Approximate values from a learned model:

Compound  Symmetry  Functional  Remark  Result
interface between LaOs2 and zinc oxide (0001)  -  ML-r²SCAN with HSE06 band edges  this method failed a lab check  ΦBn -0.3 eV
Sr0.5Pb0.5Zr0.25Sn0.75O3/potassium tantalate heterojunction on KNbO3(001)  -  an ML model of a dielectric-dependent hybrid with spin–orbit coupling  this method failed a lab check  CBO (second layer − the first layer) -1.2 eV
a-Sc0.6Sn0.4O1.7 gate dielectric on 4H-SiC  -  ML-r²SCAN with hybrid band edges  a learned potential made the glass; this method failed a lab check  electron barrier height -0.6 eV
ZrTa2C2  Immm  ML-PBEsol  -  shear elastic modulus 144 GPa
In0.6875Al0.1875Ga0.125As/In0.6875Ga0.3125As0.4375Sb0.5625 on InAs(001)  -  ML-HSE06 with spin–orbit coupling  this method failed a lab check  VBO (first layer − the second layer) -0.5 eV
NaBa2ReO6  Fm-3m  ML-r²SCAN  -  incompressibility 95 GPa
Ge7Se3  I-43m  ML-HSE06  -  estimated bandgap energy 1.0 eV
Ti3P  I-4  ML-r²SCAN  -  formation enthalpy -0.9 eV atom⁻¹